Machine-learning estimates, not calculations

[estimated hybrid DFT (HSE06)] 4H-SiC, vacancy-Si pair (VSi–SiC): binding energy (positive if they attract) (Si_C(0) + v_Si(0) → Si_C–v_Si(0)) = 2.62 eV